Rough figures, taken from calculations and perturbed at random.

Property: segregation energy at the most favourable site; system: the Ru host with B solute at T = 750 K; approximate r²SCAN value: -2.05 eV.
The predicted segregation energy E$_{seg}$ from the bulk for P for Si in plane 4 (site 8, with 4 Si as neighbours) at a contact of amorphous Ti0.50Si0.50 on Si, wide sample 1, using approximate HSE06 (VASP, unrelaxed), is -0.06 eV.
The approximate HSE06 result for the pair binding energy (energy cost of separating the pair) for neutral defects of Ca on Ga's site next to a vacancy of Ga in wurtzite GaN (P63mc) (remark: the host may rearrange around Ca_Ga–v_Ga(0); Ca_Ga–v_Ga can rearrange into a lower defect) is 2.7 eV.
For Zn substituting for Al, Ga or In at the In$_{0.5}$Al$_{0.5}$As/In$_{0.5}$Ga$_{0.5}$As(001) interface (incorporated dose: 1.44x10^14 at/cm2), the bulk-to-interface segregation energy ΔE$_{seg}$ (In$_{0.5}$Ga$_{0.5}$As bulk reference) expected from approximate r²SCAN is -0.05 eV.
Using approximate r2SCAN+rVV10 with HSE06 band edges, we find that the barrier height Φ$_{Bp}$ for TaN(11$\bar{2}$0) (P$\bar{6}$m2)/monoclinic HfZrO$_4$(102) [ferroelectric hafnia (210)] (remark: this method failed a lab check: a barrier's change between two metals on one substrate) is 4.03 eV.
